Crystal & Symmetry & Method & Shear modulus [GPa] \\
\hline
Ru$_{2}$NbAl & I4/mmm & ML-r2SCAN & 127 \\
Mn2Al2Cr9Ga2Pd9 & P4/mmm & ML-r2SCAN & 62 \\
SrPd4In & F-43m & ML-r2SCAN & 31.6 \\
Hf$_{2}$GaC & P6$_{3}$/mmc & ML-r2SCAN & 111 \\
CsCeP$_{2}$Rh$_{2}$O$_{2}$ & R3m & ML-r2SCAN & 33.1 \\
Tc$_{2}$O$_{5}$ & Imm2 & ML-r2SCAN & 88 \\
TiNi$_{2}$ & Fd$\bar{3}$m & ML-r2SCAN & 93 \\
SrMoO$_{2}$N & Pca2$_{1}$ & ML-r2SCAN & 95 \\
Bi$_{4}$SeS$_{5}$ & Imma & ML-r2SCAN & 19.5 \\
La4AlZnFeNi2O12 & Cm & ML-r2SCAN+U & 65 \\
SnY$_{11}$S$_{16}$ & P2/m & ML-r2SCAN & 30.4 \\
Bi$_{2}$Re$_{3}$O$_{12}$ & P4/mmm & ML-r2SCAN & 62 \\
HfZr$_{3}$Bi$_{2}$As$_{2}$ & P3m1 & ML-r2SCAN & 61 \\
InMnFe$_{4}$ & F$\bar{4}$3m & ML-r2SCAN & 56 \\
Nb$_{4}$VNi$_{4}$P$_{4}$ & P6$_{3}$/mmc & ML-PBEsol & 114 \\
HfTh8TiSi6 & P1 & ML-PBEsol & 45.4 \\
Hf$_{6}$Al$_{2}$P & P3m1 & ML-r2SCAN & 72 \\
IrSb$_{4}$ & P4/mcc & ML-r2SCAN+rVV10 & 45.9 \\
Ta$_{5}$S$_{8}$ & C2/m & ML-r2SCAN+rVV10 & 55 \\
Zr$_{4}$PdB$_{3}$ & P4/mmm & ML-r2SCAN & 79 \\
TiHfAg4 & P4/mmm & ML-r2SCAN & 40.8 \\
CaHf$_{7}$Rh$_{12}$ & C2 & ML-r2SCAN & 54 \\
Ni$_{21}$Ta$_{8}$ & I4$_{1}$/a & ML-r2SCAN & 88 \\
TaNiRhPt & I$\bar{4}$m2 & ML-r2SCAN & 112 \\